The (0001) surface of CdZr4(PS4)6 (R-3) was studied in ML-r2SCAN, where its surface formation energy equals 0.1 J/m^2.